Values estimated by a neural network for real and hypothetical materials (not simulated directly).

We ran ML-r2SCAN on the (130) facet of orthorhombic BaCuScSeS$_{2}$ [Cmcm] and found that its ionization potential is 3.97 eV.